ML estimates for materials that may not exist (not calculations).

Tb3Si2O8I (C2/c), (20-1) face, from the bulk band edges | ML-r2SCAN (remark: 4f levels left out) | ionization energy: 6.81 eV
Ba2GeO4 (I4/mmm), (001) face, from the bulk band edges | ML-HSE06 | ionization energy: 3.94 eV